These calculated values have been blurred a little, so none is exact.

Here the upper limit on E$_{mig}$ for 3D diffusion for Zn hopping between interstitial positions in ordered zinc-blende In$_{0.5}$Ga$_{0.5}$As (No. 115, +2 charge state) is given by approximate DFT-r2SCAN as 1.02 eV.
With approximate DFT-r2SCAN, the upper limit on E$_{mig}$ for 3D diffusion for Cl hopping between interstitial positions in θ-Al$_2$O$_3$ (No. 12, +1 charge state) is about 2.24 eV.
The upper limit on E$_{mig}$ for 3D diffusion for Si migration by the interstitial mechanism in HfO2 (Pca21, polar orthorhombic, charge +4), according to approximate DFT-r2SCAN, is 3.99 eV.
In the case of F migration by the interstitial mechanism in SnO2 (P42/mnm, rutile, charge +1), the upper limit on E$_{mig}$ for 3D diffusion from approximate DFT-r2SCAN is about 2.09 eV.
Here the upper limit on E$_{mig}$ for 3D diffusion for Cu migration by the interstitial mechanism in TiO2 (P42/mnm, rutile, charge +1) is given by approximate DFT-r2SCAN as 1.48 eV.
Here the upper limit on E$_{mig}$ for 3D diffusion for Cr hopping between interstitial positions in rutile SnO$_2$ (No. 136, +3 charge state, unpaired electrons: 3) (remark: By the program's test, r2SCAN's top is a crossing of two electronic states, and not a smooth saddle) is given by approximate DFT-r2SCAN as 2.6 eV.
For the upper-bound estimate of the (0 1 0) in-plane migration energy barrier for In migration by the interstitial mechanism in HfZrO4 (Pc, ordered ferroelectric, charge +3) (remark: r2SCAN's barrier changed by +0.40 eV from the smaller supercell to the larger, so it may not be converged in the cell's size), the approximate DFT-r2SCAN value is about 2.45 eV.
Note that the approximate DFT-r2SCAN upper limit on E$_{mig}$ for 3D diffusion for Ta hopping between interstitial positions in rhombohedral YOF (No. 166, +5 charge state) (remark: In r2SCAN a form with the displaced host atom further from the guest, or the host further rearranged, lies up to 0.3 eV below the lowest compact form; In r2SCAN the search met a form with two or more host atoms on other elements' sites, 3.6 eV under the path's top; The r2SCAN search in 96 sites also met a path whose top is at only about 2.0 eV) is 4.5 eV.
The value we adopt for the approximate DFT-r2SCAN upper-bound estimate of the (1 0 0) in-plane migration energy barrier of Sn hopping between interstitial positions in θ-Al$_2$O$_3$ (No. 12, +4 charge state) (remark: r2SCAN's barrier changed by +0.51 eV from the smaller supercell to the larger, so it may not be converged in the cell's size; In r2SCAN a form with the displaced host atom further from the guest, or the host further rearranged, lies up to 0.4 eV below the lowest compact form; The r2SCAN search in 100 sites also met a path whose top is at only about 1.6 eV) is 2.43 eV.
The short answer is that the approximate DFT-r2SCAN upper limit on E$_{mig}$ for 3D diffusion for Cu hopping between interstitial positions in ordered ferroelectric Hf$_{0.5}$Zr$_{0.5}$O$_2$ (No. 7, +1 charge state) is about 3.0 eV.
The approximate DFT-r2SCAN data give the upper limit on E$_{mig}$ for 3D diffusion for vacancy-mediated Ta diffusion on the Zr sublattice in monoclinic ZrO$_2$ (No. 14, -3 charge state) as 4.41 eV.
What does approximate DFT-r2SCAN give for the upper limit on E$_{mig}$ for 3D diffusion of Hf migration by the interstitial mechanism in YF3 (Pnma, orthorhombic, charge +4) (remark: The lowest form's or the saddle's largest moves, in the smaller cell and then in HSE06, add up to over 0.8 Å, so HSE06's value is less sure)? 1.69 eV.
Next is W migration by the interstitial mechanism in SiC (P63mc, 4H, charge 0), where approximate DFT-r2SCAN puts the upper limit on E$_{mig}$ for 3D diffusion at 3.86 eV.
